formula	theory	remark	result
AlP$_{0.25}$Sb$_{0.75}$/AlAs heterojunction, strained to GaSb (001)	ML-HSE06+SOC	this method failed a lab check	valence band offset (AlP$_{0.25}$Sb$_{0.75}$ relative to AlAs) 0.32 eV
In$_{0.25}$Al$_{0.1875}$Ga$_{0.5625}$As$_{0.1875}$P$_{0.8125}$/In$_{0.1875}$Ga$_{0.8125}$As$_{0.5}$P$_{0.5}$ heterojunction, strained to GaAs (001)	ML-HSE06+SOC	this method failed a lab check	valence band offset (In$_{0.25}$Al$_{0.1875}$Ga$_{0.5625}$As$_{0.1875}$P$_{0.8125}$ relative to In$_{0.1875}$Ga$_{0.8125}$As$_{0.5}$P$_{0.5}$) -0.23 eV
InSb/ZnTe heterojunction, strained to InAs (110)	ML-HSE06+SOC	this method failed a lab check	valence band offset (InSb relative to ZnTe) 1.15 eV
Si$_{0.875}$Sn$_{0.125}$/Si$_{0.25}$Ge$_{0.75}$ heterojunction, strained to Si$_{0.8125}$Ge$_{0.1875}$ (001)	ML-HSE06+SOC	this method failed a lab check	valence band offset (Si$_{0.875}$Sn$_{0.125}$ relative to Si$_{0.25}$Ge$_{0.75}$) -0.29 eV
GaAs$_{0.5625}$P$_{0.4375}$/In$_{0.75}$Al$_{0.25}$P heterojunction, strained to In$_{0.8125}$Al$_{0.1875}$As (001)	ML-HSE06+SOC	this method failed a lab check	valence band offset (GaAs$_{0.5625}$P$_{0.4375}$ relative to In$_{0.75}$Al$_{0.25}$P) 0.56 eV
In$_{0.4375}$Al$_{0.5625}$As$_{0.6875}$Sb$_{0.3125}$/In$_{0.4375}$Ga$_{0.5625}$Sb heterojunction, strained to In$_{0.75}$Al$_{0.25}$As (001)	ML-HSE06+SOC	this method failed a lab check	valence band offset (In$_{0.4375}$Al$_{0.5625}$As$_{0.6875}$Sb$_{0.3125}$ relative to In$_{0.4375}$Ga$_{0.5625}$Sb) -0.86 eV
In$_{0.6875}$Al$_{0.3125}$As$_{0.625}$P$_{0.375}$/In$_{0.9375}$Ga$_{0.0625}$As$_{0.25}$P$_{0.75}$ heterojunction, strained to InP (001)	ML-HSE06+SOC	this method failed a lab check	valence band offset (In$_{0.6875}$Al$_{0.3125}$As$_{0.625}$P$_{0.375}$ relative to In$_{0.9375}$Ga$_{0.0625}$As$_{0.25}$P$_{0.75}$) 0.01 eV
ZnTe/MgSe on AlSb(110)	ML-HSE06+SOC	this method failed a lab check	valence band offset (ZnTe relative to MgSe) 1.67 eV
AlAs$_{0.6875}$Sb$_{0.3125}$/In$_{0.625}$Al$_{0.25}$Ga$_{0.125}$As$_{0.3125}$P$_{0.6875}$ heterojunction, strained to GaAs (110)	ML-HSE06+SOC	this method failed a lab check	valence band offset (AlAs$_{0.6875}$Sb$_{0.3125}$ relative to In$_{0.625}$Al$_{0.25}$Ga$_{0.125}$As$_{0.3125}$P$_{0.6875}$) 0.36 eV
InP$_{0.6875}$Sb$_{0.3125}$/In$_{0.25}$Al$_{0.75}$As$_{0.625}$P$_{0.375}$ heterojunction, strained to AlAs$_{0.8125}$Sb$_{0.1875}$ (001)	ML-HSE06+SOC	this method failed a lab check	valence band offset (InP$_{0.6875}$Sb$_{0.3125}$ relative to In$_{0.25}$Al$_{0.75}$As$_{0.625}$P$_{0.375}$) 0.94 eV
Al$_{0.4375}$Ga$_{0.5625}$As/Ge heterojunction, strained to GaAs$_{0.875}$P$_{0.125}$ (001)	ML-HSE06+SOC	this method failed a lab check	valence band offset (Al$_{0.4375}$Ga$_{0.5625}$As relative to Ge) -0.87 eV
AlSb/AlAs$_{0.375}$Sb$_{0.625}$ heterojunction, strained to InP (001)	ML-HSE06+SOC	this method failed a lab check	valence band offset (AlSb relative to AlAs$_{0.375}$Sb$_{0.625}$) 0.34 eV
In$_{0.5625}$Ga$_{0.4375}$As$_{0.625}$P$_{0.375}$/InP heterojunction, strained to InP (001)	ML-HSE06+SOC	this method failed a lab check	valence band offset (In$_{0.5625}$Ga$_{0.4375}$As$_{0.625}$P$_{0.375}$ relative to InP) 0.34 eV
In0.25Ga0.75As0.75Sb0.25/In0.375Ga0.625P on InP(001)	ML-HSE06+SOC	this method failed a lab check	valence band offset (In$_{0.25}$Ga$_{0.75}$As$_{0.75}$Sb$_{0.25}$ relative to In$_{0.375}$Ga$_{0.625}$P) 0.44 eV
ZnTe/Zn$_{0.75}$Mg$_{0.25}$Te heterojunction, strained to GaSb (110)	ML-HSE06+SOC	this method failed a lab check	valence band offset (ZnTe relative to Zn$_{0.75}$Mg$_{0.25}$Te) 0.15 eV
InP/In$_{0.3125}$Al$_{0.6875}$As heterojunction, strained to InAs (001)	ML-HSE06+SOC	this method failed a lab check	valence band offset (InP relative to In$_{0.3125}$Al$_{0.6875}$As) -0.15 eV